* Zr7Cu4Bi8O18 [P2_1/m]: ML-r²SCAN+rVV10 predicted bandgap energy 0.00 eV
* non-crystalline ZrO2-TiO2 (molar ratio 52:48): ML-r²SCAN+rVV10 (remark: a learned potential made the glass) E 132 GPa